Machine-learning estimates, not calculations

* NbC(100) [Fm3̄m] covered by TaP(103) [I4₁md]: ML-predicted r2SCAN+rVV10 ideal work of separation 1.66 J/m^2